Approximate values from a learned model for known or invented materials (not first-principles results)

ML-r²SCAN run on Pd₂IrGa₃ (P4/mmm) finished: resistivity times mean free path along worst axis = 15 ×10⁻¹⁶ Ω m²
ML-r²SCAN run on Ho₆Zn₂₃ (Fm-3m) finished: interband ε2 (1.5 eV) = 33
ML-PBEsol+U run on Sc₂PVO₆ (R3) finished: largest longitudinal g = 53 mV m/N
ML-r²SCAN+U and HSE06 run on SrFeBV₂O₈(OH)₂ (C2/c) finished: highest polar longitudinal frequency = 3533 cm-1
ML-r²SCAN run on SrCa₃Y₂Sc₆Pt₁₂ (R3m) finished: interband ε2 (1.5 eV) = 20
ML-r²SCAN+rVV10 shifted to the HSE06 gap run on Cs₂Ni₃USe₆ (Fmmm) finished: refractive index at 589 nm (along c) = 2.8
ML-r²SCAN run on K₃Ag₉Te₂S₄ (C2/c) finished: widest phonon gap = 27 cm-1
ML-r²SCAN run on SrIrZn₂Al (Imm2) finished: Debye temperature = 246 K
ML-r²SCAN+U+rVV10 run on AsOBr (Pmmn) finished: elastic constant (C44) = 8 GPa
ML-r²SCAN run on Cu₂InSbS₄ (Pmn2₁) finished: gap slope with pressure = 19 meV/GPa
ML-r²SCAN run on Ba₃Mg₄Sc₇Pt₂₁ (Cmcm) finished: reflectance (550 nm) = 53 %
ML-r²SCAN run on a-B₁₇Co₉P₇₄ (remark: a learned potential made the glass) finished: mean coordination = 5